Neither calculated nor measured, every value below is a machine-learned model's estimate of what the named method would find. Some random noise has been added.

We report the ML-estimated r2SCAN dopant segregation energy for an interstitial Hf atom at the junction of BaGe6 (relaxed from COD 4341768) and Si(110) (remark: an idealized interface) as -1.83 eV.
We report the ML-estimated r2SCAN best-site segregation energy (interface minus semiconductor interior) for one Be atom in place of a host Si atom at the interface that Si(001) forms with CaGe (remark: an idealized interface) as about -1.4 eV.
The predicted association energy (energy released on pairing, with all species neutral) for Cd at a site normally held by Te next to the S adatom in monolayer MoTe2, using ML-estimated HSE06, is 1.5 eV.
Entry for Zn occupying one W site immediately neighbouring the Nb interstitial in bulk 2H-WS2: ML-estimated HSE06 neutral-pair binding energy = about 1.8 eV.
The short answer is that the ML-estimated HSE06 pair binding strength (energy by which the neutral pair lies below its separate neutral constituents) for one Bi atom in place of a host N atom with Ta occupying one N site as its nearest neighbour in orthorhombic Si2N2O is about 1.7 eV.
Checked the ML-estimated r2SCAN+rVV10 film-substrate work of separation (including relaxation, with the impurity remaining on the surface where it is more stable) for the Cr(110)/NbN(110) (rock salt structure) boundary decorated with an amount of O equivalent to 0.19 ML (remark: this method has passed no lab check, and failed one on pairs that react) and got 3.0 J/m2.
